Estimated by a model fitted to DFT

polar orthorhombic HfO2, Li on Hf's site next to Mo on Hf's site by ML-predicted HSE06 → binding energy (positive if they attract) (Fermi level at mid-gap) 1.18 eV